## CdCs3Br5 (No. 68)
ML-HSE results
predicted band gap: 4.5 eV

## Ba4GeN4 (P-1)
ML-HSE results
predicted band gap: 1.7 eV